Estimated by a model fitted to DFT

Compound, Theory, Remark, Interface separation energy [J/m²]
ZrNi₃ (101̄0) on PbSe (100), ML-r2SCAN+rVV10, this method failed a lab check: work of separation, 2.02